NaTmS2(10-14) [R-3m]/CaAg(111) [Cmcm] / ML-r²SCAN+rVV10 (remark: this method failed a lab check) / work per unit area to separate the interface into two free surfaces 0.94 J/m²
RbLuS2(10-14) [R-3m]/SrCN2(01-12) [R-3m] / ML-r²SCAN+rVV10 (remark: this method failed a lab check) / work per unit area to separate the interface into two free surfaces 0.68 J/m²
La3TaO7(001) [Cmcm]/Ga2O3(01-12) [R-3c] / ML-r²SCAN+rVV10 (remark: this method failed a lab check) / work per unit area to separate the interface into two free surfaces 1.76 J/m²
MnO2(100) [P42/mnm]/Ca4Bi2O(001) [I4/mmm] / ML-r²SCAN+rVV10 (remark: this method failed a lab check) / work per unit area to separate the interface into two free surfaces 1.64 J/m²
C2/c Lu2SiO5(20-1) on Pmc21 InGaN2(100) [wurtzite (11-20)] / ML-r²SCAN+rVV10 (remark: this method failed a lab check) / work per unit area to separate the interface into two free surfaces 1.56 J/m²
CdGeAs2(100) [I-42d]/HfO2(111) [P21/c] / ML-r²SCAN+rVV10 (remark: this method failed a lab check) / work per unit area to separate the interface into two free surfaces 0.65 J/m²
P63/mmc WS2(0001) on Pm-3m LaCd(100) / ML-r²SCAN+rVV10 (remark: this method failed a lab check) / work per unit area to separate the interface into two free surfaces 1.47 J/m²
Th3N4(0001) [R-3m]/MgPSe3(0001) [R-3] / ML-r²SCAN+rVV10 (remark: this method failed a lab check) / work per unit area to separate the interface into two free surfaces 0.34 J/m²
NiSi(011) [Pnma]/CuGaS2(110) [I-42d] / ML-r²SCAN+rVV10 (remark: this method failed a lab check) / work per unit area to separate the interface into two free surfaces 1.38 J/m²
MoN(10-10) [P63mc]/ThTe(110) [Pm-3m] / ML-r²SCAN+rVV10 (remark: this method failed a lab check) / work per unit area to separate the interface into two free surfaces 2.73 J/m²
TaSi2(10-11) [P6422]/Li2O(111) [Fm-3m] / ML-r²SCAN+rVV10 (remark: this method failed a lab check) / work per unit area to separate the interface into two free surfaces 0.81 J/m²
Fm-3m SnTe(100) on I4/mcm Co2B(110), fit 4 / ML-r²SCAN+rVV10 (remark: this method failed a lab check) / work per unit area to separate the interface into two free surfaces 2.51 J/m²
NiS(11-20) [R3m]/SiC(110) [F-43m] / ML-r²SCAN+rVV10 (remark: this method failed a lab check) / work per unit area to separate the interface into two free surfaces 2.10 J/m²
MgSe2(110) [Pa-3]/SrIn2P2(0001) [P63/mmc] / ML-r²SCAN+rVV10 (remark: this method failed a lab check) / work per unit area to separate the interface into two free surfaces 1.33 J/m²
I4/mmm Y2BiO2(001) on Cmcm LaRh(010) / ML-r²SCAN+rVV10 (remark: this method failed a lab check) / work per unit area to separate the interface into two free surfaces 1.94 J/m²
TaMoN(001) [P4/nmm]/Al2O3(0001) [R-3c], coincidence cell 2 / ML-r²SCAN+rVV10 (remark: this method failed a lab check) / work per unit area to separate the interface into two free surfaces 1.44 J/m²